Learned estimates of DFT results.

We ran ML-r²SCAN on SrLa4OsC2 (10-11) [No. 164] and found that its surface energy per unit area is 0.59 J/m2.
We ran ML-r²SCAN on a neutral Fe vacancy in Fe5Co2Al7 [Cmmm] (Fe-rich) and found that its formation energy is 0.76 eV.